Estimates, from a fitted model

# ML-estimated band gap [eV]; ML-estimated ΔH_f [eV/atom]; ML-estimated bulk modulus [GPa]
Pr0.95Y0.05ZnAsO | 1.8 -2.0 83
In0.9Cu0.1P | 1.2 -0.30 68
Ga(InS2)3 | 2.5 -0.8 46.2
BiSbTmO4Cl | 2.3 -2.2 78
Nd4Bi5Se13 | 0.49 -1.1 49.5
BaInCuS3 | 2.2 -1.3 51
Tl6Te3RuS11 | 1.3 -0.25 22.9
Si3N3.6As0.4 | 4.7 -1.1 214